Estimated by a model fitted to DFT

Q: What does estimated r²SCAN+rVV10 give for orthorhombic SiSe2 (100) on an orthorhombic InI (010) substrate?
A: The work of separation per unit area is 0.15 J/m2.

Task: estimate the estimated r²SCAN+rVV10 result for orthorhombic Zr3AlN (001) on a TiO2 (110) (P42/mnm) substrate (remark: this method failed a lab check: work of separation).
Answer: work of separation per unit area 2.52 J/m2

Task: estimate the estimated r²SCAN+rVV10 result for C15 YPt2 (110) on a cubic RuAl (100) substrate.
Answer: work of separation per unit area 3.78 J/m2

Q: What does estimated r²SCAN+rVV10 give for monoclinic Sr2Ru3O10 (10-1) on an oP10-CrB4 (101) substrate?
A: The work of separation per unit area is 3.39 J/m2.

Q: What does estimated r²SCAN+rVV10 give for cubic DyH2 (111) on a cubic SrCl2 (111) substrate (remark: this method failed a lab check: work of separation)?
A: The work of separation per unit area is 0.31 J/m2.

Task: estimate the estimated r²SCAN+rVV10 result for hexagonal Cr2AlC (10-10) on a NaTl-type LiGa (100) substrate.
Answer: work of separation per unit area 2.05 J/m2

Task: estimate the estimated r²SCAN+rVV10 result for 1T'-MoTe2 (001) on a tetragonal PbTiO3 (100) substrate (remark: this method failed a lab check: work of separation).
Answer: work of separation per unit area 0.37 J/m2

Q: What does estimated r²SCAN+rVV10 give for orthorhombic PbZrO3 (001) on a tetragonal AuI (001) substrate?
A: The work of separation per unit area is 0.36 J/m2.

Task: estimate the estimated r²SCAN+rVV10 result for tetragonal InPS4 (100) on a tetragonal BaHI (001) substrate.
Answer: work of separation per unit area 0.2 J/m2

Task: estimate the estimated r²SCAN+rVV10 result for cubic Cu3Au (110) on a monoclinic TaSb2 (20-1) substrate.
Answer: work of separation per unit area 2.12 J/m2

Q: What does estimated r²SCAN+rVV10 give for orthorhombic Ni2Ge (100) on a pyrochlore Bi2Ir2O7 (100) substrate?
A: The work of separation per unit area is 2.07 J/m2.

Q: What does estimated r²SCAN+rVV10 give for cubic LaNi2 (100) on a SiO2 (100) (I-42d) substrate (remark: this method failed a lab check: work of separation)?
A: The work of separation per unit area is 2.77 J/m2.

Q: What does estimated r²SCAN+rVV10 give for Pnnm NiSb2(101) on I4/mcm Hf2Si(001)?
A: The work of separation per unit area is 3.53 J/m2.

Q: What does estimated r²SCAN+rVV10 give for MAX-phase Ti2GaN (10-11) on a bcc Ta (100) substrate?
A: The work of separation per unit area is 3.35 J/m2.

Task: estimate the estimated r²SCAN+rVV10 result for Fm-3m Cu(100) on I4/mcm KInTe2(110) (remark: this method failed a lab check: work of separation).
Answer: work of separation per unit area 1.37 J/m2

Task: estimate the estimated r²SCAN+rVV10 result for hexagonal Ti (0001) on a fcc Pt (100) substrate.
Answer: work of separation per unit area 6.68 J/m2

Q: What does estimated r²SCAN+rVV10 give for NiAl (110) on top of zinc blende-structured BN (110) (remark: this method failed its lab check)?
A: The interface separation energy is 1.4 J/m2.

Task: estimate the estimated r²SCAN+rVV10 result for orthorhombic HfSi (001) on a benitoite-type BaTiSi3O9 (0001) substrate (remark: this method failed a lab check: work of separation).
Answer: work of separation per unit area 1.66 J/m2

Q: What does estimated r²SCAN+rVV10 give for C2/m AlNbO4(110) on P3121 Te(10-10)?
A: The work of separation per unit area is 0.35 J/m2.

Task: estimate the estimated r²SCAN+rVV10 result for tetragonal Ti5Se4 (100) on an orthorhombic Sr2Sn (101) substrate (remark: this method failed a lab check: work of separation).
Answer: work of separation per unit area 0.88 J/m2

Q: What does estimated r²SCAN+rVV10 give for monoclinic Nb2Se (100) on a monoclinic Nb2O5 (001) substrate (remark: this method failed a lab check: work of separation)?
A: The work of separation per unit area is 1.32 J/m2.

Q: What does estimated r²SCAN+rVV10 give for P-4m2 AlInAs2(112) [zincblende (110)] on Fd-3m ZnAl2O4(110)?
A: The work of separation per unit area is 1.47 J/m2.

Task: estimate the estimated r²SCAN+rVV10 result for orthorhombic SrZrO3 (001) on a tetragonal CuInSe2 (110) substrate.
Answer: work of separation per unit area 1.04 J/m2

Q: What does estimated r²SCAN+rVV10 give for Cmcm HfGe2(010) on Fm-3m TbAs(100)?
A: The work of separation per unit area is 1.54 J/m2.

Q: What does estimated r²SCAN+rVV10 give for CsCl-type NdHg (100) on a cubic ScPd3 (100) substrate?
A: The work of separation per unit area is 3.42 J/m2.

Task: estimate the estimated r²SCAN+rVV10 result for orthorhombic KO (110) on a fluorite CaF2 (110) substrate.
Answer: work of separation per unit area 0.67 J/m2

Task: estimate the estimated r²SCAN+rVV10 result for CsCl-type ThTe (110) on a hcp Os (0001) substrate.
Answer: work of separation per unit area 3.1 J/m2

Task: estimate the estimated r²SCAN+rVV10 result for hexagonal Nb2AlC (0001) on a cubic GaP (110) substrate (remark: this method failed a lab check: work of separation).
Answer: work of separation per unit area 3.38 J/m2

Q: What does estimated r²SCAN+rVV10 give for A15 Cr3Si (111) on an orthorhombic TiSi (001) substrate?
A: The work of separation per unit area is 4.48 J/m2.

Q: What does estimated r²SCAN+rVV10 give for B2 TbMg (100) on a tetragonal CuBSe2 (101) substrate (remark: this method failed a lab check: work of separation)?
A: The work of separation per unit area is 2.72 J/m2.

Q: What does estimated r²SCAN+rVV10 give for trigonal Ag2F (10-10) on an orthorhombic Cu3Sn (100) substrate?
A: The work of separation per unit area is 1.61 J/m2.

Q: What does estimated r²SCAN+rVV10 give for hexagonal MoC (10-10) on a cubic ScAuSn (100) substrate (remark: this method failed a lab check: work of separation)?
A: The work of separation per unit area is 2.48 J/m2.